ML estimates for materials that may not exist (not simulated directly):

P63/mmc Er(0001) on I-42m Cu2CdGeSe4(001) by ML-r²SCAN+rVV10 with HSE06 band edges (remark: this method failed a lab check; 4f levels left out) => p-SBH 0.4 eV
Fm-3m YP(100) on Pbam PbZrO3(100) by ML-r²SCAN+rVV10 with HSE06 band edges (remark: this method failed a lab check) => p-SBH 1.9 eV
hexagonal Re(10-11) deposited on tetragonal Ga2AsP(001) [zincblende (100)] by ML-r²SCAN+rVV10 with HSE06 band edges (remark: this method failed a lab check) => p-SBH 0.7 eV
Fm-3m Ca(111) on F-43m ZnSe(110) by ML-r²SCAN+rVV10 with HSE06 band edges (remark: this method failed a lab check) => p-SBH 1.9 eV
hexagonal Ta2AlC(0001) deposited on monoclinic Y2SiO5(10-1) by ML-r²SCAN+rVV10 with HSE06 band edges (remark: this method failed a lab check) => p-SBH 4.8 eV
P-6m2 MoP(10-10) on F-43m AlP(100) by ML-r²SCAN+rVV10 with HSE06 band edges (remark: this method failed a lab check) => p-SBH 1.4 eV
tetragonal Hf2Si(211) deposited on cubic CaS(100), coincidence cell 2 by ML-r²SCAN+rVV10 with HSE06 band edges (remark: this method failed a lab check) => p-SBH 2.9 eV
cubic YPd3(111) deposited on rhombohedral Bi2Se3(0001) by ML-r²SCAN+rVV10 with HSE06 band edges (remark: this method failed a lab check) => p-SBH 0.9 eV
fcc Cu(100) deposited on B1 MgO(100) by ML-r²SCAN+rVV10 with HSE06 band edges (remark: this method failed a lab check) => p-SBH 3.3 eV
pyrite-type PdAs2(100) deposited on hexagonal Li3As(0001) by ML-r²SCAN+rVV10 with HSE06 band edges (remark: this method failed a lab check) => p-SBH 0.5 eV
face-centered cubic Al(100) deposited on rhombohedral NaLuS2(0001), coincidence cell 4 by ML-r²SCAN+rVV10 with HSE06 band edges (remark: this method failed a lab check) => p-SBH 0.3 eV
cubic MgAu(100) deposited on CaFe2O4-type SrY2O4(001) by ML-r²SCAN+rVV10 with HSE06 band edges (remark: this method failed a lab check) => p-SBH 4.2 eV
cubic HfRu(110) deposited on rhombohedral SbI3(01-12) by ML-r²SCAN+rVV10 with HSE06 band edges (remark: this method failed a lab check) => p-SBH 1.3 eV
cubic ScPd3(110) deposited on orthorhombic CaSnO3(001) by ML-r²SCAN+rVV10 with HSE06 band edges (remark: this method failed a lab check) => p-SBH 3.6 eV
hexagonal Hf2S(10-10) deposited on monoclinic SrSiO3(10-1) by ML-r²SCAN+rVV10 with HSE06 band edges (remark: this method failed a lab check) => p-SBH 5.2 eV
rutile-type IrO2(110) deposited on orthorhombic MoO3(100) by ML-r²SCAN+rVV10 with HSE06 band edges (remark: this method failed a lab check) => p-SBH 2.8 eV
hexagonal AuSn(0001) deposited on monoclinic TiS3(001) by ML-r²SCAN+rVV10 with HSE06 band edges (remark: this method failed a lab check) => p-SBH 0.7 eV
cubic YMg(100) deposited on CsF(110) [Pm-3m] by ML-r²SCAN+rVV10 with HSE06 band edges (remark: this method failed a lab check) => p-SBH 6.7 eV
face-centered cubic Rh(100) deposited on pyroxene-type BiGaO3(001) by ML-r²SCAN+rVV10 with HSE06 band edges (remark: this method failed a lab check) => p-SBH 1.8 eV
NaCl-type InTe(100) deposited on A-Nd2O3(0001) by ML-r²SCAN+rVV10 with HSE06 band edges (remark: this method failed a lab check; 4f levels left out) => p-SBH 2.7 eV
rhombohedral B13C2(0001) deposited on cubic Ca3SnO(110) by ML-r²SCAN+rVV10 with HSE06 band edges (remark: this method failed a lab check) => p-SBH -0.4 eV
hexagonal Ti(0001) deposited on orthorhombic AlInN2(100) [wurtzite (11-20)] by ML-r²SCAN+rVV10 with HSE06 band edges (remark: this method failed a lab check) => p-SBH 2.3 eV
P63/mmc Mo2GaC(0001) on Fm-3m SrS(100) by ML-r²SCAN+rVV10 with HSE06 band edges (remark: this method failed a lab check) => p-SBH 3.1 eV
hexagonal Hf5Ge3(10-10) deposited on cubic Na2S(110), coincidence cell 2 by ML-r²SCAN+rVV10 with HSE06 band edges (remark: this method failed a lab check) => p-SBH 3.4 eV
hexagonal Pt2Ge(10-10) deposited on orthorhombic Sr3P4(110) by ML-r²SCAN+rVV10 with HSE06 band edges (remark: this method failed a lab check) => p-SBH 0.7 eV
hexagonal Zr(0001) deposited on TiO2(100) [P42/mnm] by ML-r²SCAN+rVV10 with HSE06 band edges (remark: this method failed a lab check) => p-SBH 3.0 eV
cubic RuAl(100) deposited on rhombohedral Al2O3(0001) by ML-r²SCAN+rVV10 with HSE06 band edges (remark: this method failed a lab check) => p-SBH 3.9 eV
B2 TmTl(110) deposited on rhombohedral AgScO2(01-12) by ML-r²SCAN+rVV10 with HSE06 band edges (remark: this method failed a lab check; 4f levels left out) => p-SBH 2.7 eV
Im-3m Mo(110) on Pca21 ZrO2(110), fit 2 by ML-r²SCAN+rVV10 with HSE06 band edges (remark: this method failed a lab check) => p-SBH 4.1 eV
tetragonal Mo2B(211) deposited on chalcopyrite MgGeP2(001) by ML-r²SCAN+rVV10 with HSE06 band edges (remark: this method failed a lab check) => p-SBH 1.0 eV
P4/nmm CuMnAs(100) on P63/mmc GaSe(0001) by ML-r²SCAN+rVV10 with HSE06 band edges (remark: this method failed a lab check) => p-SBH 1.4 eV
tetragonal Mo2B(211) deposited on SnSe(100) [Pnma] by ML-r²SCAN+rVV10 with HSE06 band edges (remark: this method failed a lab check) => p-SBH 0.8 eV